# ML estimates for possibly hypothetical materials (not calculations)

With ML-r²SCAN+rVV10 with HSE06 band edges, we obtain for Zr on Y's site in YCu3O3 (Pnna) (in the growth that favours it most) (remark: further charges may be stable) a formation energy with Fermi level in mid gap of 1.60 eV.